Approximate values from a learned model for real and hypothetical materials

| compound | method | remark | elastic modulus [GPa] |
|---|---|---|---|
| amorphous C59Si35H6 at 2.418 g/cm³ | ML-r2SCAN+rVV10 | a learned potential made the glass | 207 |
| a-Ge12Si80Sb8 (at.%) | ML-r2SCAN+rVV10 | a learned potential made the glass | 90 |
| amorphous Si57Sr28Zr12B3 oxynitride with 20% N | ML-r2SCAN+rVV10 | a learned potential made the glass | 81 |
| a-Ba12Se62S26 (at.%) | ML-r2SCAN+rVV10 | a learned potential made the glass | 14.7 |
| amorphous Mg64Nb36 oxide | ML-r2SCAN+rVV10 | a learned potential made the glass | 109 |
| Ca64Ti36 amorphous alloy (at.%) | ML-r2SCAN | a learned potential made the glass; the modulus is about 15% above a fully relaxed glass's | 22.9 |
| Fe83W5B12 amorphous alloy (at.%) | ML-r2SCAN | a learned potential made the glass; the modulus is about 15% above a fully relaxed glass's | 161 |
| a-Fe46Ni41Te13 (at.%) | ML-r2SCAN | a learned potential made the glass; the modulus is about 15% above a fully relaxed glass's | 99 |
| amorphous In52Sn31Sr17 oxide | ML-r2SCAN+rVV10 | a learned potential made the glass | 99 |
| amorphous Si13Ge8Te41Se38 | ML-r2SCAN+rVV10 | a learned potential made the glass | 15.3 |
| a-Ge27Si5Te47S21 (at.%) | ML-r2SCAN+rVV10 | a learned potential made the glass | 20.2 |
| a-Ta89H11 (at.%, density 2.910 g/cm³) | ML-r2SCAN+rVV10 | a learned potential made the glass | 230 |
| a-C41H32Si27 (density 2.002 g/cm³) | ML-r2SCAN+rVV10 | a learned potential made the glass | 125 |
| amorphous Si87Sn13 oxide | ML-r2SCAN+rVV10 | a learned potential made the glass | 67 |
| amorphous Ga59Y30Ni11 oxide | ML-r2SCAN+rVV10 | a learned potential made the glass | 109 |
| amorphous Sb22Te63S15 | ML-r2SCAN+rVV10 | a learned potential made the glass | 20.3 |
| amorphous Ca45Zr41Si14 oxide | ML-r2SCAN+rVV10 | a learned potential made the glass | 94 |
| a-(HfO2)0.549(Al2O3)0.163(La2O3)0.144(ZrO2)0.144 | ML-r2SCAN+rVV10 | a learned potential made the glass | 124 |
| a-Sb9Te76Se15 (at.%) | ML-r2SCAN+rVV10 | a learned potential made the glass | 19.1 |
| 50.9ZrO<sub>2</sub>·33.5HfO<sub>2</sub>·15.6Ta<sub>2</sub>O<sub>5</sub> glass | ML-r2SCAN+rVV10 | a learned potential made the glass | 128 |
| amorphous Al76Zr21Ti3 oxide | ML-r2SCAN+rVV10 | a learned potential made the glass | 152 |
| a-(HfO2)0.6(TeO2)0.242(ZrO2)0.105(Y2O3)0.053 | ML-r2SCAN+rVV10 | a learned potential made the glass | 107 |
| amorphous Ge30Si6Se47Te17 | ML-r2SCAN+rVV10 | a learned potential made the glass | 18.9 |
| a-(P2O5)0.481(HfO2)0.4(TiO2)0.119 | ML-r2SCAN+rVV10 | a learned potential made the glass | 67 |